Estimates, from a fitted model

# ML-estimated band gap [eV]
VNa3Te2S2 = 1.32
NaBaF3 = 10.09
AlY3S6 = 3.09
WO1.6Se0.4 = 1.24
Mg8Ba7Sb10 = 0.85
PdPrO3F = 1.73
SrSm4Ti4O15 = 3.69
Cs0.3K0.7TcO4 (I4_1/a) = 3.67
Mo0.8Te0.2O3 = 2.71
HPd0.03Br0.97 = 4.11
Sr8.007Ge2.043Bi7.949Se21.6S2.4 = 0.76
Ca9As2SeS5 = 2.55
Al2Y3CsS8 = 3.05
HgAlFO2 = 3.55
TiBr0.95I0.05O = 1.94
Ti2NaS10I = 1.43
ZnW0.9Mo0.1O4 = 3.49
TlB3F10 (P6_3) = 7.56
AsSe0.75S0.25I = 1.74
V2In0.12Ni1.88O7 (P-1) = 2.03
Nd6CdSi2Se14 = 2.05
Ba6PN3F8 = 3.30
CeIn1.5Sc1.5S6 = 1.34
Ba3Sb4Se9 = 1.26